Q: What does ML-r²SCAN give for the beryllium telluride (001)/ZrNi2Ga interface?
A: The specific interfacial energy is 0.3 J/m².

Task: estimate the ML-r²SCAN result for the silicon(001)/NbAu2 interface.
Answer: specific interfacial energy 0.9 J/m²

Q: What does ML-r²SCAN give for the zinc oxide (10-10)/NiBi2 interface?
A: The specific interfacial energy is 0.9 J/m².

Q: What does ML-r²SCAN give for the gallium phosphide (001)/TaPt3 interface?
A: The specific interfacial energy is 1.0 J/m².

Q: What does ML-r²SCAN give for the 4H-SiC(000-1)/YAg interface?
A: The specific interfacial energy is 1.3 J/m².

Task: estimate the ML-r²SCAN result for the gallium nitride (000-1)/nickel monosilicide interface.
Answer: specific interfacial energy 1.4 J/m²

Q: What does ML-r²SCAN give for the gallium nitride (0001)/Ca3Au interface?
A: The specific interfacial energy is 0.7 J/m².

Task: estimate the ML-r²SCAN result for the silicon(001)/erbium antimonide interface, with F segregated at the interface.
Answer: specific interfacial energy 0.0 J/m²

Q: What does ML-r²SCAN give for the Ga2AsSb(001)/V2Ga5 interface?
A: The specific interfacial energy is 1.0 J/m².

Q: What does ML-r²SCAN give for Zr6FeAl2 on Ga2AsSb(001)?
A: The specific interfacial energy is -0.4 J/m².

Task: estimate the ML-r²SCAN result for the In2AsP(001)/vanadium interface.
Answer: specific interfacial energy -0.3 J/m²

Task: estimate the ML-r²SCAN result for the InGaP2(001)/IrGa interface.
Answer: specific interfacial energy 0.6 J/m²